Calculated results with some random noise added

approximate HSE06 predicts that the Al_Si-H_i complex in alpha-quartz SiO2 in P3221 (remark: Al_Si–H_i(-2) is lower with its parts further apart) has a complex binding energy with E_F at the conduction band's bottom of -1.38 eV.

approximate HSE06 predicts that As on Si's site next to Zn on Si's site in diamond cubic Si in Fd-3m has a binding energy (positive if they attract) (between neutral defects) of 1.84 eV.

approximate r2SCAN gives Co migration by the interstitial mechanism in GeO2 in P42/mnm (rutile, charge +3) (remark: At the highest saddle the closed shell isn't the lowest electronic state; If the spin changes on the way, to 4 unpaired electrons, the barrier in r2SCAN in the smaller cell could be as low as 1.75 eV; If the spin changes on the way, to 2 unpaired electrons, the barrier in r2SCAN could be as low as 1.59 eV; If the spin changes on the way, to 2 unpaired electrons, the barrier in HSE06 could be as low as 1.46 eV) an energy barrier for diffusion (excluding formation) (along [1 -1 0]) of 2.65 eV.

approximate HSE06 predicts that a nearest-neighbor pair of a Zr_La substitution and a F atom occupying an O site in hexagonal La2O3 has a binding energy of the complex formed via F_O(+1) + Zr_La(+1) → F_O–Zr_La(+2) of -0.46 eV.

approximate HSE06 predicts that the Sc_Hf-Ti_Hf pair in monoclinic HfO2 has a binding energy (positive if they attract) (Fermi level at the conduction band's bottom) of -0.01 eV.

approximate HSE06 gives a complex of a vacancy on the O sublattice and a vacancy on the Al sublattice at nearest-neighbour separation in α-Al2O3 a +1/0 charge-state transition energy above the VBM of 1.1 eV.

approximate HSE06 gives a complex of silicon replacing a nitrogen atom and silicon on the nitrogen site in β-Si3N4 a defect-pair binding energy for Si_N(-1) + Si_N(-1) → Si_N–Si_N(-2) of 0.54 eV.

approximate HSE06 gives the 1NN complex of B occupying one C site with B on the C sublattice in diamond (C) a pair binding energy for a Fermi level at the valence band's top of 1.91 eV.

approximate HSE06 predicts that an interstitial F atom in the first coordination shell of a single Si vacancy in 4H-SiC (remark: v_Si–F_i can rearrange into a lower defect) has a transition level for -1/-2 relative to the VBM of 2.29 eV.

approximate HSE06 predicts that a nearest-neighbor pair of Y replacing a Zr atom and Ca in place of one Zr atom in monoclinic ZrO2 in P21/c (remark: the host may rearrange around Ca_Zr–Y_Zr(0); the host may rearrange around Ca_Zr–Y_Zr(-1)) has a location of ε(0/-1) above the valence band edge of 1.39 eV.

approximate HSE06 predicts that Re substituting for W paired with a vacant W site in 2H-WSe2 in P63/mmc (remark: the donor level of Re_W is probably too deep) has a binding energy at E_F = the valence band's top of 0.25 eV.

approximate HSE06 predicts that a Nb_W substitution next to the W vacancy in bulk 2H-WS2 (remark: Nb_W–v_W(-3) may not be converged) has a transition level above valence band (-2/-3) of 1.43 eV.

approximate HSE06 gives the first-neighbour pair formed by a single N vacancy and the Li-on-Al substitution in wurtzite AlN a complex binding energy for total charge -1 of 2.21 eV.

approximate HSE06 predicts that interstitially diffusing S, q = +2 in Y3Al5O12 in Ia-3d (garnet) has a long-range migration barrier (in all three dimensions) of 1.51 eV.

approximate HSE06 gives N on O's site next to Sr on Hf's site in Hf0.5Zr0.5O2 in hafnia's polar orthorhombic form, with Hf and Zr in alternate (001) planes a ε(-1/-3) above the valence band maximum of 2.58 eV.

approximate HSE06 predicts that a complex of Be at a Ga site and an In vacancy in CuAu-I ordered InGaAs2 in P-4m2 (an ordered alloy) (remark: Be_Ga–v_In(0) can rearrange into a lower defect; the host may rearrange around Be_Ga–v_In(0); Be_Ga–v_In can rearrange into a lower defect; v_In can rearrange into a lower defect) has an energy lowering upon pairing, Be_Ga(-1) + v_In(0) + h⁺ → Be_Ga–v_In(0) of 0.89 eV.

approximate HSE06 predicts that the 1NN complex of Sc substituting for Ga with Li at a site normally held by Ga in wurtzite GaN has a charge-conserving binding energy for Li_Ga(+1) + Sc_Ga(0) → Li_Ga–Sc_Ga(+1) of 0.19 eV.

approximate HSE06 gives migration of interstitial Cu in TiO2 in I41/amd (anatase, charge +1) a long-range migration barrier (in all three dimensions) of 0.38 eV.

approximate r2SCAN predicts that diffusing N interstitials [-3] in BeO (wurtzite) has an energy barrier for diffusion (excluding formation) (in all three dimensions) of 3.37 eV.

approximate HSE06 gives a single C atom replacing N next to the Be_B substitutional defect in cubic BN a fixed-charge binding energy (q = -2) of -1.93 eV.

approximate HSE06 predicts that C substituting for Si paired with the Ge monovacancy at nearest-neighbour distance in SiGe, ordered as zinc blende (the real alloy is random) (remark: C_Si–v_Ge(-1) can rearrange into a lower defect; C_Si(0) can rearrange into a lower defect; v_Ge(-1) can rearrange into a lower defect) has a binding energy (positive if they attract) (Fermi level at mid-gap) of 0.12 eV.

approximate HSE06 gives Pd migration by the interstitial mechanism in AlAs in F-43m (zinc-blende, charge 0) (remark: The lowest form's or the saddle's largest moves, in the smaller cell and then in HSE06, add up to over 0.8 Å, so HSE06's value is less sure) a migration barrier (in all three dimensions) of 0.06 eV.

approximate HSE06 predicts that one Ga atom in place of a host Zn atom paired with a vacancy on the Zn sublattice at nearest-neighbour distance in wurtzite ZnO in P63mc has a binding energy (positive if they attract) (Ga_Zn(+1) + v_Zn(-1) → Ga_Zn–v_Zn(0)) of 0.65 eV.

approximate HSE06 gives calcium on the yttrium site paired with nitrogen substituting for oxygen in cubic Y2O3 in Ia-3 a binding energy of the complex formed via Ca_Y(-1) + N_O(+3) → Ca_Y–N_O(+2) of 2.04 eV.